ML-HSE06 gives Sc<sub>2</sub>Ga<sub>5</sub>Sb<sub>3</sub>Se<sub>6</sub> (F222) a predicted band gap of 1.16 eV.

ML-HSE06 gives SrBiAuSe<sub>3</sub> (P2<sub>1</sub>/m) a predicted band gap of 0.80 eV.

ML-HSE06 gives PdSb<sub>7</sub>Te<sub>16</sub>F<sub>48</sub> (P1) a predicted band gap of 0.76 eV.

ML-HSE06 with spin-orbit coupling predicts that MnSb<sub>2</sub>Se<sub>4</sub> (C222) has a predicted band gap of 0.97 eV.

ML-HSE06 gives KCa<sub>2</sub>TlRh<sub>2</sub>Cl<sub>12</sub> (Cmm2) a predicted band gap of 2.75 eV.

ML-HSE06 predicts that SnGa<sub>2</sub>Se<sub>4</sub> (Cccm) has a predicted band gap of 2.08 eV.

ML-HSE06 gives Sr<sub>15</sub>NiSn<sub>16</sub>O<sub>48</sub> (I-42m) a predicted band gap of 2.96 eV.

ML-HSE06 gives RaBa<sub>2</sub>Ge<sub>2</sub>Si<sub>2</sub>Se (I4cm) a predicted band gap of 1.31 eV.

ML-HSE06 predicts that Ca12Co7InO24 (P2) has a predicted band gap of 2.68 eV.

ML-HSE06 gives Cs<sub>2</sub>TeO<sub>2</sub>F<sub>4</sub> (I4<sub>1</sub>/a) a predicted band gap of 5.32 eV.

ML-HSE06 gives MnIr<sub>2</sub>Te<sub>2</sub> (Ibam) a predicted band gap of 0.00 eV.

ML-HSE06 gives BaNbNiS<sub>3</sub> (P-3) a predicted band gap of 0.08 eV.